Machine-learning estimates, not calculations

ZnSe (space group F-43m), vacancy-mediated Ta diffusion, zinc-blende, on Zn's site, paired with a vacancy of Zn, charge +1 | surrogate HSE06 | migration barrier: 1.78 eV